Formula	Symmetry	System	Method	Remark	Result
HoNiN	P63/mmc	-	ML-r²SCAN	-	phonon-limited resistivity at 300 K 22.4 μΩ cm
Sr2CuO4	I4/mmm	-	ML-r2SCAN+rVV10	-	formation energy -2.13 eV per atom
TiV2C2	C2/c	-	ML-r2SCAN, quasi-harmonic to first order	-	mean linear thermal expansion at 300 K by r2SCAN 5.0 10⁻⁶/K
film of rhombohedral Zr3O (0001) on orthorhombic As2O5 (110)	-	-	ML-r2SCAN+rVV10 with HSE06 band edges	this method failed a lab check	electron barrier 0.17 eV
FrBr2	I4/mmm	-	ML-r2SCAN+rVV10	-	electron effective mass 1.49 electron masses
SrTi3Sn6P4O25	P21/c	-	ML-r²SCAN	-	hole mass 5.4 m_e
Au	-	dilute Ti impurity	ML-r²SCAN	-	heat of solution from its element -1.16 eV
BaBe2Te2(110) surface	Pnma	from the bulk band edges	ML-HSE06	-	ionization energy 3.75 eV